* amorphous In25Al2S62Te11: ML-r2SCAN+rVV10 (remark: a learned potential made the glass) average nearest-neighbor bond length 2.52 Å
* mercury zinc telluride (HgZnTe$_{2}$) [I$\bar{4}$2d]: ML-r2SCAN+rVV10 predicted smallest direct band-gap energy E$_{g}$,dir 0.6 eV